Predictions of a model fitted to DFT for real and hypothetical materials (not first-principles results):

Compound  Symmetry  Method  Zero-frequency electronic refractive index
CsBiCoCl6  P-31c  ML-r2SCAN shifted to the HSE06 gap + spin-orbit coupling  1.8